ML-estimated average volume per atom of K₂Te(IBr₂)₂ at 300 K: 36 Å^3
In the case of RbV₃MgCu₄O₁₃, the room-temperature ML-estimated volume per atom is 12.30 Å³ per atom.